# Machine-learning estimates for real and hypothetical materials (not calculations)

AgMg₂AlSe₄ (space group I-42m), point defect Li_Mg / ML-DD-RSH-CAM (remark: further charges may be stable) / transition level above valence band (0/-1): 0.93 eV
LiGeAlO₄ (space group I-4), point defect V_Li / ML-r2SCAN with HSE06 band edges (remark: further charges may be stable) / transition level above valence band (0/-1): 1.86 eV
Ca₄ZnSi₂N₆ (space group Fddd), point defect V_N / ML-hybrid DFT (HSE06) (remark: further charges may be stable) / transition level above valence band (0/-1): 3.03 eV
BN (space group P-6m2), N on B's site / ML-r2SCAN with HSE06 band edges (remark: further charges may be stable) / transition level above valence band (0/-1): 4.55 eV
aluminum fluoride (AlF₃) (space group R-3c), point defect Hᵢ / ML-hybrid DFT (HSE06) (remark: further charges may be stable) / transition level above valence band (0/-1): 7.62 eV
BaMg2N2 (space group P-3m1), Cr on Mg's site / ML-r2SCAN+rVV10 with HSE06 band edges (remark: further charges may be stable) / transition level above valence band (0/-1): 2.07 eV
ordered Ga₀.₂₅Al₀.₇₅As (space group P-43m), point defect Eu_Ga / ML-r2SCAN with HSE06 band edges (remark: further charges may be stable) / transition level above valence band (0/-1): 0.96 eV
Na₃SbO₃ (space group I-43m), point defect Nb_O / ML-r2SCAN with HSE06 band edges (remark: further charges may be stable) / transition level above valence band (0/-1): 3.03 eV
CdZn4Se5 (space group R3m), Zr on Zn's site / ML-r2SCAN with HSE06 band edges (remark: further charges may be stable) / transition level above valence band (0/-1): 2.31 eV
HgAl₄As₄Se (space group R3m), point defect V_As / ML-hybrid DFT (HSE06) (remark: further charges may be stable) / transition level above valence band (0/-1): 1.23 eV
Ca₁₂Sc₄Se₃S₁₅ (space group R-3m), point defect S_Ca / ML-hybrid DFT (HSE06) (remark: further charges may be stable) / transition level above valence band (0/-1): 1.36 eV
MgMnSeS2 (space group I222), Mn vacancy / ML-r2SCAN+rVV10 with HSE06 band edges (remark: further charges may be stable) / transition level above valence band (0/-1): 0.85 eV
BaGa2Ge2O8 (space group P21/c), K on Ba's site / ML-hybrid DFT (HSE06) (remark: further charges may be stable) / transition level above valence band (0/-1): 0.78 eV
BaMg2P2 (space group P-3m1), Li on Mg's site / ML-r2SCAN+rVV10 with HSE06 band edges (remark: further charges may be stable) / transition level above valence band (0/-1): 0.16 eV
gallium(III) sulfide (Ga₂S₃) (space group Cc), point defect S_Ga / ML-hybrid DFT (HSE06) (remark: further charges may be stable) / transition level above valence band (0/-1): 0.97 eV
ordered Ga₀.₅Al₀.₅P (space group P-4m2), point defect Mn_Ga / ML-hybrid DFT (HSE06) (remark: further charges may be stable) / transition level above valence band (0/-1): 0.45 eV
BeGa₄P₄Se (space group R3m), point defect N_Se / ML-r2SCAN with HSE06 band edges (remark: further charges may be stable) / transition level above valence band (0/-1): 0.02 eV
KRbAu₂O₄ (space group P-1), point defect K_Au / ML-r2SCAN with HSE06 band edges (remark: further charges may be stable) / transition level above valence band (0/-1): 1.28 eV
calcium orthostannate (Ca₂SnO₄) (space group Pbam), point defect Al_Sn / ML-r2SCAN with HSE06 band edges (remark: further charges may be stable) / transition level above valence band (0/-1): 1.46 eV
BiCu₃O₄ (space group P2₁/c), point defect V_Bi / ML-r2SCAN with HSE06 band edges (remark: further charges may be stable) / transition level above valence band (0/-1): 0.42 eV
CuGa₂AsSe₂ (space group I-4m2), point defect Mg_Cu / ML-r2SCAN+rVV10 with HSE06 band edges (remark: further charges may be stable) / transition level above valence band (0/-1): 1.17 eV
zirconium tungstate (ZrW₂O₈) (space group P2₁3), point defect Hᵢ / ML-hybrid DFT (HSE06) (remark: further charges may be stable) / transition level above valence band (0/-1): 4.58 eV
In₂AlN₃ (space group Cmc2₁), point defect Co_In / ML-hybrid DFT (HSE06) (remark: further charges may be stable) / transition level above valence band (0/-1): 1.39 eV
ordered Ga₀.₅Al₀.₅N (space group P3m1), point defect Al_Ga / ML-hybrid DFT (HSE06) (remark: further charges may be stable) / transition level above valence band (0/-1): 4.59 eV
ordered Sc₀.₁₂₅Ga₀.₈₇₅N (space group Cm), point defect Zr_Sc / ML-hybrid DFT (HSE06) (remark: further charges may be stable) / transition level above valence band (0/-1): 3.72 eV
Nd3FeO6 (space group Cmc21), Nd on Fe's site / ML-r2SCAN with HSE06 band edges (remark: further charges may be stable; 4f levels left out) / transition level above valence band (0/-1): 3.69 eV
Sc3Cu3Bi4 (space group I-43d), Cu on Sc's site / ML-r2SCAN+rVV10 with HSE06 band edges (remark: further charges may be stable) / transition level above valence band (0/-1): 0.00 eV
PdGe₁₁O₂₄ (space group C2/c), point defect Pd_O / ML-DD-RSH-CAM (remark: further charges may be stable) / transition level above valence band (0/-1): 3.87 eV
RuTe2 (space group Pnnm), N on Te's site / ML-hybrid DFT (HSE06) (remark: further charges may be stable) / transition level above valence band (0/-1): 0.55 eV
Mg₃WN₄ (space group Pmn2₁), point defect Nᵢ / ML-r2SCAN with HSE06 band edges (remark: further charges may be stable) / transition level above valence band (0/-1): 2.76 eV
ordered Cd₀.₅Zn₀.₅Se (space group I-42d), point defect Co_Zn / ML-r2SCAN+rVV10 with HSE06 band edges (remark: further charges may be stable) / transition level above valence band (0/-1): 2.18 eV
tin dioxide (SnO₂) (space group I4₁/acd), point defect V_O / ML-r2SCAN+rVV10 with HSE06 band edges (remark: further charges may be stable) / transition level above valence band (0/-1): 3.48 eV